Neural-network predictions for known or invented materials.

Compound & Space group & Method & Universal anisotropy index (5G_V/G$_{R}$ + K$_{V}$/K$_{R}$ − 6) \\
\hline
AlAu$_{3}$Ba & P4/nmm & ML-r2SCAN meta-GGA & 0.9 \\